Machine-learning estimates, not calculations

Compound & Case & Theory & Remark & Result \\
\hline
Si & $\mathrm{Sc_{Si}}$-$\mathrm{Cl_{i}}$ associate & surrogate HSE & - & binding energy (positive if they attract) (between neutral defects) 1.97 eV \\
corundum (Al$_2$O$_3$) & $\mathrm{B_{Al}}$-$\mathrm{F_{O}}$ associate & ML-predicted HSE & shallow levels aren't counted & transition level above valence band (-1/-3) 7.68 eV \\